crystal  symmetry  functional  frequency of the highest longitudinal optical (LO) mode at the Γ point [cm⁻¹]
CsH3FPO4  Pna21  ML-r²SCAN  2941